Machine-learning estimates, not calculations

Within ML-estimated r²SCAN+rVV10, P63/mmc Re(0001) on P63/mmc Hf(10-11) is found to have a W_sep of 5 J m-2.

the interface between Cd (0001) and litharge-type PbO (001) was studied in ML-estimated r²SCAN+rVV10 (remark: this method failed a lab check: a work of adhesion's change between two substrates), where its W_sep equals 0.4 J m-2.

Ti(0001) on TaSi2(10−11) (C40 structure) was studied in ML-estimated r²SCAN+rVV10 (remark: this method has passed no lab check, and failed one on pairs that react), where its W_sep equals 4.3 J m-2.

V2C (110) [Pbcn] grown on IrO2 (100) [P42/mnm] was studied in ML-estimated r²SCAN+rVV10, where its W_sep equals 6 J m-2.

Within ML-estimated r²SCAN+rVV10, Cs2HgO2 (001) [I4/mmm] grown on CaAgP (10-10) [P-62m] is found to have a W_sep of 0.6 J m-2.

Within ML-estimated r²SCAN+rVV10, TaAs2 (20-1) [C2/m] grown on ThIr5 (10-10) [P6/mmm] is found to have a W_sep of 3.3 J m-2.

Within ML-estimated r²SCAN+rVV10, HoTl (110) [Pm-3m] grown on InGa3N4 (010) [Cm] [wurtzite (11-20)] (remark: this method failed a lab check: work of separation) is found to have a W_sep of 2.2 J m-2.

P6/mmm LaGa2(0001) on P63/mmc Tl(0001) was studied in ML-estimated r²SCAN+rVV10, where its W_sep equals 1.8 J m-2.

Within ML-estimated r²SCAN+rVV10, Ag (110) [Fm-3m] grown on Cu2GeSe3 (010) [Cc] (remark: this method failed a lab check: work of separation) is found to have a W_sep of 1.2 J m-2.

Within ML-estimated r²SCAN+rVV10, TiB2 (0001) [P6/mmm] grown on TiB (101) [Pnma] is found to have a W_sep of 6.7 J m-2.

GaSb (111)A [F-43m] grown on SrCuAs (11-20) [P63/mmc] was studied in ML-estimated r²SCAN+rVV10, where its W_sep equals 1.1 J m-2.

HfO2 (110) [Pca21] grown on Ho2O3 (110) [Ia-3] was studied in ML-estimated r²SCAN+rVV10, where its W_sep equals 3.2 J m-2.

SrRuO3 (100) [Pnma] grown on AlP (110) [F-43m] was studied in ML-estimated r²SCAN+rVV10 (remark: this method failed a lab check: work of separation), where its W_sep equals 2.2 J m-2.

HfGe2 (010) [Cmcm] grown on Ag (111) [Fm-3m] was studied in ML-estimated r²SCAN+rVV10, where its W_sep equals 2.2 J m-2.

P213 PtAl(110) on I4/mcm Mo5Si3(110) was studied in ML-estimated r²SCAN+rVV10, where its W_sep equals 4 J m-2.

Within ML-estimated r²SCAN+rVV10, K2Se (111) [Fm-3m] grown on PtF4 (010) [Fdd2] is found to have a W_sep of 1.8 J m-2.

Within ML-estimated r²SCAN+rVV10, Bi2Ru2O7 (111) [Fd-3m] grown on CaPtO3 (010) [Cmcm] (remark: this method failed a lab check: work of separation) is found to have a W_sep of 2.2 J m-2.

Pm-3m NdZn(111) on Pnnm In4Te3(010) was studied in ML-estimated r²SCAN+rVV10 (remark: this method failed a lab check: work of separation), where its W_sep equals 1.4 J m-2.

Pnma TiSi(001) on I4/mmm WSi2(001) was studied in ML-estimated r²SCAN+rVV10, where its W_sep equals 3.1 J m-2.

Mo (110) [Im-3m] grown on MnBi (10-10) [P63/mmc] was studied in ML-estimated r²SCAN+rVV10, where its W_sep equals 2.6 J m-2.

Co2MnSi (211) [Fm-3m] grown on Fe3C (110) [Pnma] was studied in ML-estimated r²SCAN+rVV10, where its W_sep equals 4.1 J m-2.

Within ML-estimated r²SCAN+rVV10, SrTiO3 (110) [Pm-3m] grown on ZnTe (110) [F-43m] is found to have a W_sep of 0.4 J m-2.

Within ML-estimated r²SCAN+rVV10, SeO2 (100) [P42/mbc] grown on RbH (100) [Fm-3m] is found to have a W_sep of 0.6 J m-2.

P63/mmc Tl(0001) on P63/mcm Ti5Si3(10-11) was studied in ML-estimated r²SCAN+rVV10, where its W_sep equals 1.8 J m-2.

Within ML-estimated r²SCAN+rVV10, I4/mcm TiSb2(101) on P-3m1 Mg3Sb2(10-11) (remark: this method failed a lab check: work of separation) is found to have a W_sep of 0.8 J m-2.

Ta2C (01-11) [P-3m1] grown on Nb5Ge3 (211) [I4/mcm] was studied in ML-estimated r²SCAN+rVV10, where its W_sep equals 3.5 J m-2.

CaMg2N2 (0001) [P-3m1] grown on Ca2Pt3O8 (0001) [R-3m] was studied in ML-estimated r²SCAN+rVV10, where its W_sep equals 1.4 J m-2.

the interface between Re (0001) and γ-LiAlO2-type LiAlO2 (100) was studied in ML-estimated r²SCAN+rVV10 (remark: this method failed a lab check: a work of adhesion's change between two substrates), where its W_sep equals 0.7 J m-2.

P21/c MoO2(010) on P6/mmm LaCu2(0001) was studied in ML-estimated r²SCAN+rVV10, where its W_sep equals 2.6 J m-2.

Within ML-estimated r²SCAN+rVV10, YSi (001) [Cmcm] grown on MoGe2 (100) [Pnma] is found to have a W_sep of 2 J m-2.

Within ML-estimated r²SCAN+rVV10, YB6 (110) [Pm-3m] grown on TiN (100) [Fm-3m] is found to have a W_sep of 2 J m-2.

Within ML-estimated r²SCAN+rVV10, TeO2 (110) [P41212] grown on RbLuS2 (0001) [R-3m] is found to have a W_sep of 1 J m-2.